Machine-learning estimates, not calculations

Calculations on Nb(110) on TaN-ended TaN(11−21) (ε-TaN structure) with ML-r2SCAN+rVV10 (remark: this method has passed no lab check, and failed one on pairs that react) yield an interfacial cleavage energy of 3.94 J m-2.
Calculations on P63/mmc Dy(10-10) on R-3m NaTmS2(10-14) with ML-r2SCAN+rVV10 (remark: this method failed a lab check: work of separation) yield a work of separation (WoS) of 1.43 J m-2.
With ML-r2SCAN+rVV10, we obtain for P4/nmm ZrS(001) on R-3m Sb2Te3(0001) (remark: this method failed a lab check: work of separation) a work of separation (WoS) of 0.53 J m-2.
Calculations on CuPd(110) on Sn-terminated Ti$_2$SnC(0001) with ML-r2SCAN+rVV10 (remark: this method has passed no lab check, and failed one on pairs that react) yield an interfacial cleavage energy of 2.98 J m-2.
Calculations on SrPd$_5$(0001)/NaCl(100) with ML-r2SCAN+rVV10 (remark: this method failed a lab check: work of separation) yield a work of separation (WoS) of 0.62 J m-2.
With ML-r2SCAN+rVV10, we obtain for LaCuO$_3$(01-12)/Mo(110) a work of separation (WoS) of 5.8 J m-2.
With ML-r2SCAN+rVV10, we obtain for WSi$_2$(110)/LaRu$_2$(100) a work of separation (WoS) of 3.6 J m-2.
Calculations on SrHfO$_3$(001)/BaPbO$_3$(001) with ML-r2SCAN+rVV10 yield a work of separation (WoS) of 2.77 J m-2.
With ML-r2SCAN+rVV10, we obtain for Im-3m W(110) on I41/a CaWO4(101) (remark: this method failed a lab check: work of separation) a work of separation (WoS) of 0.89 J m-2.
With ML-r2SCAN+rVV10, we obtain for Ir(111) on Zr-terminated SrZrO$_3$(010) (remark: this method failed a lab check: a work of adhesion's change between two substrates) an interfacial cleavage energy of 1.59 J m-2.
With ML-r2SCAN+rVV10, we obtain for Cu$_2$GeTe$_3$(121)/Ni$_3$Se$_2$(01-12) a work of separation (WoS) of 1 J m-2.
With ML-r2SCAN+rVV10, we obtain for Ni(001) on MoSi2(001) (molybdenum disilicide structure) (remark: this method has passed no lab check, and failed one on pairs that react) an interfacial cleavage energy of 4.94 J m-2.
With ML-r2SCAN+rVV10, we obtain for CoSi$_2$(110)/In$_4$Te$_3$(010) (remark: this method failed a lab check: work of separation) a work of separation (WoS) of 0.96 J m-2.
With ML-r2SCAN+rVV10, we obtain for Ru$_2$Si(001)/La$_2$O$_2$Se(01-11) (remark: this method failed a lab check: work of separation) a work of separation (WoS) of 1.23 J m-2.
With ML-r2SCAN+rVV10, we obtain for I4/mmm Ca2ZnN2(110) on Pna21 ZnGeN2(100) a work of separation (WoS) of 1.6 J m-2.
With ML-r2SCAN+rVV10, we obtain for Cu$_2$SnTe$_3$(121)/Pt$_3$Ge(101) a work of separation (WoS) of 1.74 J m-2.